Surrogate-model predictions

| formula | space group | system | theory | remark | result |
|---|---|---|---|---|---|
| zinc-blende GaAs | - | interstitial Ga atom as a nearest neighbour of the Mg-on-Ga substitution | surrogate HSE06 | - | binding energy of the pair in charge state +2 1.53 eV |
| HfZrO4 | Pc | nearest-neighbor pair of the hafnium vacancy and rhenium in place of one hafnium atom, an ordered alloy | ML-estimated HSE06 | - | binding energy (positive if they attract) (between neutral defects) 5.16 eV |
| α-quartz SiO2 | - | extra, interstitial Fe atom beside a Lu atom occupying a Si site | ML-predicted HSE06 | shallow levels aren't counted | ε(+2/+1) − E_V 0.14 eV |
| hexagonal La2O3 | - | Cl substituting for O paired with Sr at a La site | surrogate HSE06 | shallow levels aren't counted | thermodynamic +2/0 level above the valence band 0.71 eV |
| Si-I | - | Ni_i defect immediately neighbouring Ag on the Si sublattice | ML-HSE06 | - | binding energy (positive if they attract) (Fermi level at the conduction band's bottom) 0.87 eV |
| beta-Ga2O3 | C2/m | Mg_Ga-Na_Ga pair | ML-estimated HSE06 | - | pair binding energy for a Fermi level at mid-gap -0.87 eV |
| HfSiO4 | I41/amd | S on O's site next to interstitial C | ML-estimated HSE06 | shallow levels aren't counted | transition level above valence band (+4/+2) 2.67 eV |
| BN | F-43m | La_B substitutional defect in the first coordination shell of the Zr_B substitutional defect | ML-HSE06 | shallow levels aren't counted | transition level above valence band (0/-1) 4.99 eV |
| In0.5Ga0.5As, with In and Ga in alternate (001) planes (the real alloy is mostly random) | - | interstitial Ti in the 0 charge state | estimated r2SCAN | - | migration energy 0.76 eV |
| β-Si3N4 | - | complex of Ba on the Si site and substitutional Si on the N sublattice | ML-predicted HSE06 | shallow levels aren't counted | ε(0/-1) − E_V 2.85 eV |
| alpha-Al2O3 | R-3c | one Cu atom in an interstitial position immediately neighbouring Mn substituting for Al | surrogate HSE06 | shallow levels aren't counted | transition level for +3/+2 relative to the VBM 1.21 eV |
| 3C-SiC | - | C on the Si sublattice paired with W occupying one C site at nearest-neighbour distance | ML-estimated HSE06 | - | binding energy with pair and constituents neutral 2.36 eV |
| rutile GeO2 | - | nearest-neighbour pair of Hf on the Ge sublattice and the W-on-Ge substitution | ML-HSE06 | shallow levels aren't counted | thermodynamic charge transition level (+1/0) from the valence band 3.24 eV |
| wurtzite GaN | P63mc | complex of Ca on the Ga site and Se replacing a N atom | ML-estimated HSE06 | - | neutral-state association energy 3.11 eV |
| monoclinic HfO2 | - | complex of a single Li atom replacing Hf and a vacant O site at nearest-neighbour separation | ML-predicted HSE06 | shallow levels aren't counted | distance of the +2/+1 level below the conduction band 5.07 eV |
| baddeleyite (ZrO2) | - | nearest-neighbour pair of Ba on the Zr sublattice and a single Sn atom replacing Zr | ML-estimated HSE06 | - | binding energy with the Fermi level at the conduction band's bottom -0.43 eV |